amorphous Dy0.6Al0.4O1.5 on top of 4H-SiC | ML-r²SCAN with hybrid band edges (remark: a learned potential made the glass; this method failed a lab check; 4f levels left out) | electron barrier 0.51 eV
Cs8ZrO6 [Pna21] | ML-HSE | estimated band gap 2.98 eV
TiRe(110) [Pm-3m] on ZrO2(110) [Fm-3m] | ML-r²SCAN+rVV10 with HSE06 band edges (remark: this method failed a lab check) | electron barrier 1.00 eV
crystalline N3Ni–amorphous ZrO2 interface | ML-r²SCAN (remark: a learned potential made the glass) | unrelaxed work of separation 1.65 J/m²
MoB/Si(100) interface | ML-r²SCAN with HSE06 band edges (remark: this method failed a lab check) | electron barrier 0.57 eV
SrTeO4 [P2/c] | ML-r²SCAN+U | bulk modulus 89 GPa
Hf8N5 [P-4m2] | ML-r²SCAN | resistivity at 300 K 57 μΩ cm
TaB(111) (CrB structure) with a Ca(111) overlayer | ML-r²SCAN+rVV10 (remark: this method failed a lab check) | work of separation 2.30 J/m²
C24H24N2O8 [P-1] | ML-r²SCAN | energy of formation -0.31 eV per atom
W-terminated WC(0001) (tungsten carbide structure) with a K(110) overlayer | ML-r²SCAN+rVV10 (remark: this method failed a lab check) | work of separation 1.09 J/m²
BeGaBGeN4 [Pc] | ML-r²SCAN | electronic permittivity by r2SCAN 5.00
Ru4Co3 [R-3m] | ML-r²SCAN, quasi-harmonic to first order | mean linear thermal expansion at 300 K by r2SCAN 9.2 10⁻⁶/K
LaYTe3(100) slab [I-4] | an ML model of the study of adsorption in HSE06 (starting from r²SCAN+rVV10's structures) | adsorption energy of S by HSE06 -0.54 eV
CaCdO2(101) slab [I-42d] | ML-r²SCAN | surface energy 1.00 J/m²
Y6IrS4 [Cmcm] | ML-r²SCAN+rVV10 | shear modulus 46.7 GPa
PrZrFeGe2 [C2/m] | ML-r²SCAN (remark: 4f levels left out) | estimated band gap 0.00 eV